Machine-learning estimates, not calculations

At the surrogate HSE06 level, zirconium on the aluminum site adjacent to selenium on the oxygen site in sapphire (aluminum oxide) shows a pairing energy (Se_O (q = 0) + Zr_Al (q = 0) ⇌ (Se_O–Zr_Al) (q = 0), > 0 is attractive) of 0.37 eV. According to ML-estimated HSE06, indium on the hafnium site adjacent to fluorine on the oxygen site in hafnia (Pca2₁) has a pairing energy (Fermi level at the host's own trapped hole's level, > 0 is attractive) of 0.09 eV. At the ML-HSE06 level, tellurium on the nitrogen site adjacent to lithium on the gallium site in wurtzite gallium(III) nitride (P6₃mc) shows a pairing energy (EF at midgap, > 0 is attractive) of 2.09 eV. According to estimated HSE06, phosphorus on the gallium site adjacent to carbon on the arsenic site in zincblende gallium(III) arsenide has a pairing energy (C_As (q = -1) + P_Ga (q = +1) ⇌ (C_As–P_Ga) (q = 0), > 0 is attractive) of 0.46 eV.